| formula | method | remark | mass per unit volume [g/cc] |
|---|---|---|---|
| amorphous Ni78Hf22 oxide | ML-r2SCAN+rVV10 | a learned potential made the glass | 7.13 |
| a-Se66Te30Sb4 | ML-r2SCAN+rVV10 | a learned potential made the glass | 4.90 |
| amorphous Ge79Pb21 oxide | ML-r2SCAN+rVV10 | a learned potential made the glass | 4.94 |
| a-SiO2-HfO2-In2O3-Nb2O5 (32.4 mol% HfO2, 6.1 mol% In2O3 and 5.6 mol% Nb2O5, balance SiO2) | ML-r2SCAN+rVV10 | a learned potential made the glass | 4.81 |
| a-HfO2-SiO2-ZnO (27 mol% SiO2 and 19 mol% ZnO, balance HfO2) | ML-r2SCAN+rVV10 | a learned potential made the glass | 6.91 |
| amorphous Mo94B6 oxide | ML-r2SCAN+rVV10 | a learned potential made the glass | 4.48 |
| a-Te42Sb39S19 | ML-r2SCAN+rVV10 | a learned potential made the glass | 5.39 |
| a-La33S27Ge25Se15 | ML-r2SCAN+rVV10 | a learned potential made the glass | 5.46 |
| amorphous Sn11Se84Te5 | ML-r2SCAN+rVV10 | a learned potential made the glass | 4.51 |
| a-Al2O3-Ta2O5-TiO2-HfO2 (29 mol% TiO2, 19.4 mol% Ta2O5 and 9.7 mol% HfO2, balance Al2O3) | ML-r2SCAN+rVV10 | a learned potential made the glass | 5.28 |
| a-Se61Te23Ga16 | ML-r2SCAN+rVV10 | a learned potential made the glass | 4.85 |
| a-Se64As23Ge13 | ML-r2SCAN+rVV10 | a learned potential made the glass | 4.26 |
| amorphous W71P16O13 oxide | ML-r2SCAN+rVV10 | a learned potential made the glass | 4.86 |
| amorphous Ge19Te60Se21 | ML-r2SCAN+rVV10 | a learned potential made the glass | 5.16 |
| a-Te49Se41Ge10 | ML-r2SCAN+rVV10 | a learned potential made the glass | 5.05 |
| amorphous Fe74Co17Ni9 alloy | ML-DFT-r2SCAN | a learned potential made the glass | 7.93 |
| a-Se91Si6Mg3 | ML-r2SCAN+rVV10 | a learned potential made the glass | 4.03 |
| a-MgO-B2O3-SiO2 (25.3 mol% SiO2 and 14.9 mol% B2O3, balance MgO) | ML-r2SCAN+rVV10 | a learned potential made the glass | 2.68 |
| amorphous B2O3/Li2O-doped SiO2 (17 mol% B2O3 and 4.2 mol% Li2O) | ML-r2SCAN+rVV10 | a learned potential made the glass | 2.13 |
| amorphous Ni71Ti24Si5 alloy | ML-DFT-r2SCAN | a learned potential made the glass | 7.66 |
| amorphous Zr0.6W0.3Al0.1 alloy | ML-DFT-r2SCAN | a learned potential made the glass | 9.22 |
| amorphous Ga19Ge30Se51 | ML-r2SCAN+rVV10 | a learned potential made the glass | 4.82 |
| amorphous Ni46P22W20Ta12 alloy | ML-DFT-r2SCAN | a learned potential made the glass | 12.00 |
| amorphous Ni84Ge11Ca5 alloy | ML-DFT-r2SCAN | a learned potential made the glass | 8.20 |
| amorphous Zr81W19 | ML-DFT-r2SCAN | a learned potential made the glass | 8.31 |
| amorphous Hf42Sr25Si22Zr11 oxide | ML-r2SCAN+rVV10 | a learned potential made the glass | 6.10 |
| amorphous Fe70B21Cr9 | ML-DFT-r2SCAN | a learned potential made the glass | 7.22 |
| amorphous Al78Ba22 oxide | ML-r2SCAN+rVV10 | a learned potential made the glass | 3.68 |
| amorphous Al38Mg31Zr21Si10 oxide | ML-r2SCAN+rVV10 | a learned potential made the glass | 3.61 |
| a-Al0.6Hf0.4O1.3N0.27 | ML-r2SCAN+rVV10 | a learned potential made the glass | 6.28 |
| amorphous Zr0.5Fe0.5 alloy | ML-DFT-r2SCAN | a learned potential made the glass | 7.02 |
| a-Hf0.8La0.12Lu0.08O0.76N0.76 | ML-r2SCAN+rVV10 | a learned potential made the glass | 9.48 |